Machine-learning estimates for known or invented materials (not simulated directly):

[ML-r2SCAN] ScCuGe5 [P4/mmm], (112)-oriented surface: surface energy γ = 0.55 J m⁻²
[ML-G0W0 with spin-orbit coupling] phosphoryl dibromide fluoride [Pnma]: estimated E_g = 7.61 eV
[ML-HSE06 + SOC] Hg0.4375Cd0.5625S0.6875Se0.3125/In0.8125Al0.0625Ga0.125As, coherently strained to (110)-oriented InAs (remark: this method failed a lab check): ΔE_c (second layer relative to the first layer) = 0.14 eV
[ML-r2SCAN] Mg3Au4Zn7 [C2/m]: modulus of rigidity (G) = 23.7 GPa
[ML-r2SCAN] Ho(TeO3)Br [Pnma]: static dielectric constant κ = 9.9
[an ML model of a dielectric-dependent hybrid + SOC] β-Al0.25In0.25Ga1.5O3/β-(AlxIn1−x)2O3 (x = 0.75), coherently strained to (010)-oriented β-AlGaO3 (remark: this method failed a lab check): ΔE_v (first layer relative to the second layer) = 0.27 eV
[ML-HSE06 + SOC] InAs1−xPx (x = 0.1875)/InxAl1−xSb (x = 0.375), coherently strained to (001)-oriented InAs (remark: this method failed a lab check): ΔE_c (second layer relative to the first layer) = 1.27 eV
[ML-r2SCAN+U and HSE06] K6YNiPd6O16 [P-1]: static dielectric constant κ = 9.6
[ML-r2SCAN+rVV10] amorphous C28Mo72 at 2.296 g/cm³ (remark: a learned potential made the glass): modulus of elasticity = 239 GPa
[ML-r2SCAN] Ni2MoO5 [C2/m]: E_f = -1.58 eV atom⁻¹
[ML-r2SCAN+rVV10] glassy NaO0.42N0.05 (remark: a learned potential made the glass): formation energy = -1.25 eV atom⁻¹
[ML-r2SCAN+rVV10 with HSE06 band edges] orthorhombic MgB7(010) covered by cubic LaSe(100), lattice match 3 (remark: this method failed a lab check): n-SBH = 1.05 eV
[an ML model of a learned potential] glassy Si0.66La0.19Ti0.15O1.34N0.38: density ρ = 3.52 g/cm^3
[ML-r2SCAN] ZnFeOTe [P21/m]: unscreened plasma frequency = 1.49 eV
[ML-r2SCAN+rVV10 with HSE06 band edges] Pnma ZrGe(001) on Pm-3m Ca3SnO(100) (remark: this method failed a lab check): n-SBH = 0.69 eV
[ML-r2SCAN] NaPb2BiO6 [R3], (11-23) surface: IP = 5.72 eV
[ML-r2SCAN] Ag2GeS3 [P21/c]: electronic contribution to the dielectric constant from r2SCAN = 6.59
[ML-r2SCAN with HSE06 band edges] SrYMgFeO6 [Pmma], O vacancy, in the growth that favours it most (remark: further charges may be stable): formation energy with the Fermi level at midgap = 0.31 eV
[ML-r2SCAN+rVV10] monolayer SnSe2/Cr(110) interface: unrelaxed W_sep = 6.41 J m⁻²
[ML-r2SCAN] glassy Al7Si93 (at.%) (remark: a learned potential made the glass): formation energy = 0.21 eV atom⁻¹
[ML-r2SCAN] Ba2Ta2O7 [Imma]: static dielectric constant κ = 64.6
[ML-r2SCAN on a learned potential's paths] Y2HfO5 [P-6m2], Va_O migration, ion charge: -2, path: the easiest: E_m = 0.76 eV
[ML-HSE06] Y3RhO [Pnma]: estimated E_g = 0.00 eV
[ML-r2SCAN] B12SbAs [P-31m]: bulk modulus = 170 GPa